These calculated values have been blurred a little, so none is exact.

In the approximate HSE description of Be on C's site next to Mg on C's site in C (Fd-3m), the Eb (energy released on pairing) for neutral pair from neutral constituents is 6.78 eV.
Our approximate HSE estimate of the Eb (energy released on pairing) for neutral pair from neutral constituents for a pair made of a vanadium atom occupying a Si lattice site and a Cl atom occupying a C lattice site in 4H-SiC (P6_3mc) is 2.2 eV.
If you need the Eb (energy released on pairing) for neutral pair from neutral constituents for a pair made of a Si atom occupying an Al lattice site and a Si atom occupying an Al lattice site in α-Al2O3, approximate HSE gives about 1.78 eV.
Result for N on O's site next to a vacancy of O in β-Ga2O3 (C2/m), approximate HSE level, Eb (energy released on pairing) for neutral pair from neutral constituents: 1.0 eV.
Evaluating the Eb (energy released on pairing) for neutral pair from neutral constituents for S on C's site next to interstitial F in 4H-SiC (P63mc) with approximate HSE gives about 3.73 eV.
The Eb (energy released on pairing) for neutral pair from neutral constituents that approximate HSE assigns to O on P's site next to Sn on In's site in zinc-blende InP (F-43m) is about 1.1 eV.
Density functional theory with approximate HSE puts the Eb (energy released on pairing) for neutral pair from neutral constituents for a pair made of a P atom occupying a Si lattice site and a C atom occupying a Si lattice site in beta-Si3N4 at 1.73 eV.
The approximate HSE functional places the Eb (energy released on pairing) for neutral pair from neutral constituents for a pair made of a Sc atom occupying a Hf lattice site and a S atom occupying an O lattice site in monoclinic HfO2 (P2_1/c) (remark: a level of S_O–Sc_Hf may be missing) at 1.7 eV.
At the approximate HSE level, the Eb (energy released on pairing) for neutral pair from neutral constituents for Bi on Si's site next to N on Si's site in diamond cubic Si (Fd-3m) is 1.84 eV.
In the case of a pair made of a H interstitial and a N atom occupying an O lattice site in monoclinic ZrO2 (P2_1/c), the Eb (energy released on pairing) for neutral pair from neutral constituents from approximate HSE is about 4.4 eV.
In the case of a pair made of a Ti atom occupying a Hf lattice site and a Ca atom occupying a Hf lattice site in baddeleyite-type HfO2 (remark: the host may rearrange around Ca_Hf–Ti_Hf(0); the host may rearrange around Ca_Hf(0)), the Eb (energy released on pairing) for neutral pair from neutral constituents from approximate HSE is about 0.50 eV.
Approximate HSE puts the Eb (energy released on pairing) for neutral pair from neutral constituents for an oxygen divacancy in antiferrodistortive SrTiO3 (remark: sensitive to the host's soft mode; the perfect host can distort, which the reference lacks; v_O–v_O(+4) may not be converged) at about -0.29 eV.
We consider a pair made of a Cl atom occupying a S lattice site and a C atom occupying a S lattice site in 2H-MoS2 (P6_3/mmc), for which the approximate HSE Eb (energy released on pairing) for neutral pair from neutral constituents is about 1.42 eV.
According to approximate HSE, the Eb (energy released on pairing) for neutral pair from neutral constituents for a pair made of a H interstitial and antisite As on the B sublattice in cubic BAs (F-43m) equals 1.71 eV.
